Wherever a method is named below, the value is a machine-learned estimate of what it would give, not a calculation or measurement. Some random noise has been added.

The predicted pair binding energy (neutral charge states, negative if unbound) for Sc2O3 (Ia-3) containing P on the O sublattice and the Sc vacancy as nearest neighbours, using ML-predicted HSE06, is 5.0 eV.
For the binding energy (energy released when two neutral defects form a neutral pair) for interstitial Hf directly beside a single F interstitial in La2O3, the ML-predicted HSE06 value is about 3.78 eV.
Note that the ML-predicted HSE06 pair binding energy for Ge occupying one C site in the first coordination shell of Al at an interstitial site in C (remark: all defects neutral) is 0.2 eV.
The ML-predicted HSE06 result for the pair dissociation energy (energy needed to split the neutral pair into isolated neutral defects) of substitutional Fe on the Cu site with Sc occupying one Cu site as its nearest neighbour in Cu2O (Pn-3m) is 1.3 eV.
For SiC (F-43m) in which an empty C lattice site has captured Fe at an interstitial site, we find the ML-predicted HSE06 defect binding energy (pair and separate parts all uncharged, positive means bound) to be about 4.9 eV.
The ML-predicted HSE06 value of the binding energy (separated minus paired, all defects neutral) for one Au atom in place of a host Al atom and a single F interstitial in adjacent positions in the AlAs lattice is 0.49 eV.
Next is the nearest-neighbour configuration of Se on the O sublattice and Pd at an interstitial site in bixbyite Sc2O3, where ML-predicted HSE06 puts the neutral-pair binding energy at 0.9 eV.
Entry for one W atom in place of a host Si atom immediately neighbouring the Be_Si substitutional defect in 4H-SiC: ML-predicted HSE06 neutral-state binding energy = 1.75 eV.
According to ML-predicted HSE06, the neutral-state binding energy for the Zn_i defect in the first coordination shell of Sc at a site normally held by Si in SiC (F-43m) equals about 2.6 eV.
The value we adopt for the ML-predicted HSE06 pairing energy (isolated neutral defects minus neutral pair, positive if bound) of a complex of an adsorbed O atom and Ti on the Te sublattice at nearest-neighbour separation in monolayer MoTe2 is about 2.48 eV.
